Formula	Symmetry	Theory	Conduction band spin-splitting energy [meV]
Li5CuO2Se	P4/mmm	ML-r2SCAN with spin–orbit coupling	0
KSrBAs2O8	Cc	ML-r2SCAN with spin–orbit coupling	0
Sr2YAsO6	Fm-3m	ML-r2SCAN with spin–orbit coupling	0
Al2SeSBr2	P-1	ML-r2SCAN with spin–orbit coupling	0